Estimates, from a fitted model

Columns: ML-estimated band gap [electron volts]; ML-estimated highest phonon frequency [meV]
Cs3PdBr5: 1.80 27.2
Ca2Lu5B3Te4S18: 2.12 93.8
Ge0.97S0.03Se2: 2.34 41.9
Cs2Ag2SnS4: 2.79 44.0
K3Ga3Sn7Se20: 1.96 34.7
CdAg2GeSe4: 1.42 34.6
ClLa2O9V2: 3.38 119
RbErGeS4: 3.12 52.3